Machine-learning estimates, not calculations

| Compound | Functional | Remark | Work of separation [J/m2] |
|---|---|---|---|
| hexagonal LaCu₂ (0001) deposited on orthorhombic GeAsSe (001) | ML-r2SCAN+rVV10 | this method failed a lab check: work of separation | 1.9 |
| cubic Au (100) deposited on hexagonal CrSb (10-10) | ML-r2SCAN+rVV10 | - | 1.9 |